Machine-learning estimates, not calculations

{"formula": "fcc copper(110) on a tetragonal iron trigallide (101) substrate", "xc": "ML-predicted r2SCAN+rVV10", "remark": "this method failed a lab check: work of separation", "interfacial work of separation [J/m^2]": 3.17}
{"formula": "cubic boron phosphide (110) on a half-Heusler yttrium platinum antimonide (110) substrate", "xc": "ML-predicted r2SCAN+rVV10", "interfacial work of separation [J/m^2]": 1.85}
{"formula": "P63/mcm Zr5Ge3(10-10) on Cmcm CaAg(001)", "xc": "ML-predicted r2SCAN+rVV10", "interfacial work of separation [J/m^2]": 1.87}
{"formula": "P6/mmm CoSn(10-10) on P63/mmc V2AlC(0001)", "xc": "ML-predicted r2SCAN+rVV10", "interfacial work of separation [J/m^2]": 4.18}
{"formula": "molybdenum(110)/sodium tantalate (001) (orthorhombic perovskite type) interface", "xc": "ML-predicted r2SCAN+rVV10", "remark": "this method failed a lab check: a work of adhesion's change between two substrates", "interfacial work of separation [J/m^2]": 1.89}
{"formula": "monoclinic PbTi3O7(100) on a cubic germanium telluride (110) substrate", "xc": "ML-predicted r2SCAN+rVV10", "interfacial work of separation [J/m^2]": 0.4}
{"formula": "hexagonal tantalum disulfide (0001) on a cubic sodium bromide (100) substrate", "xc": "ML-predicted r2SCAN+rVV10", "remark": "this method failed a lab check: work of separation", "interfacial work of separation [J/m^2]": 0.26}
{"formula": "cubic ZrRh3(110) on a cubic strontium manganite (110) substrate", "xc": "ML-predicted r2SCAN+rVV10", "remark": "this method failed a lab check: work of separation", "interfacial work of separation [J/m^2]": 2.86}
{"formula": "P42/mnm IrO2(110) on Cmcm ZrSi(111)", "xc": "ML-predicted r2SCAN+rVV10", "interfacial work of separation [J/m^2]": 3.51}
{"formula": "nickel(111)/dimolybdenum carbide (111) (ζ-Fe2N type) interface", "xc": "ML-predicted r2SCAN+rVV10", "remark": "this method has passed no lab check, and failed one on pairs that react", "interfacial work of separation [J/m^2]": 3.59}
{"formula": "cubic LuMg(100) on a rhombohedral nickel carbide (01-12) substrate", "xc": "ML-predicted r2SCAN+rVV10", "interfacial work of separation [J/m^2]": 4.46}
{"formula": "rhenium(0001)/N-ended tantalum nitride (0001) (tungsten carbide structure) interface", "xc": "ML-predicted r2SCAN+rVV10", "remark": "this method has passed no lab check, and failed one on pairs that react", "interfacial work of separation [J/m^2]": 4.56}
{"formula": "R-3m As(0001) on I41/a CaWO4(101)", "xc": "ML-predicted r2SCAN+rVV10", "remark": "this method failed a lab check: work of separation", "interfacial work of separation [J/m^2]": 0.34}
{"formula": "P63mc ZnO(10-10) on P21 HfZrO4(10-2) [ferroelectric hafnia (210)]", "xc": "ML-predicted r2SCAN+rVV10", "interfacial work of separation [J/m^2]": 1.65}
{"formula": "lead(111)/germanium dioxide (100) (rutile structure) interface", "xc": "ML-predicted r2SCAN+rVV10", "remark": "this method failed a lab check: a work of adhesion's change between two substrates", "interfacial work of separation [J/m^2]": 0.47}
{"formula": "Fd-3m NdMg2(111) on Fd-3m LuRh2(111)", "xc": "ML-predicted r2SCAN+rVV10", "interfacial work of separation [J/m^2]": 3.46}
{"formula": "Pm-3m ScPt3(111) on Im-3m Li(111)", "xc": "ML-predicted r2SCAN+rVV10", "interfacial work of separation [J/m^2]": 2.61}
{"formula": "bcc tungsten(110) on a tetragonal BaNb4O6(100) substrate", "xc": "ML-predicted r2SCAN+rVV10", "interfacial work of separation [J/m^2]": 3.64}
{"formula": "Pnma IrSi(101) on P6/mmm FeSn(20-21)", "xc": "ML-predicted r2SCAN+rVV10", "interfacial work of separation [J/m^2]": 2.42}
{"formula": "hexagonal Zr5Si3(10-10) on a cubic zinc selenide (110) substrate", "xc": "ML-predicted r2SCAN+rVV10", "remark": "this method failed a lab check: work of separation", "interfacial work of separation [J/m^2]": 2.21}
{"formula": "cubic strontium selenide (100) on a cubic ruthenium monosilicide (100) substrate", "xc": "ML-predicted r2SCAN+rVV10", "interfacial work of separation [J/m^2]": 1.02}
{"formula": "P4/nmm TaMoN(001) on P-4m2 InGaSb2(100) [zincblende (110)]", "xc": "ML-predicted r2SCAN+rVV10", "remark": "this method failed a lab check: work of separation", "interfacial work of separation [J/m^2]": 0.88}
{"formula": "tetragonal Nb5Se4(100) on a tetragonal pentaniobium trisilicide (100) substrate", "xc": "ML-predicted r2SCAN+rVV10", "interfacial work of separation [J/m^2]": 1.98}
{"formula": "CrB-type tantalum monoboride (001) on a cubic LaMg(100) substrate", "xc": "ML-predicted r2SCAN+rVV10", "interfacial work of separation [J/m^2]": 2.68}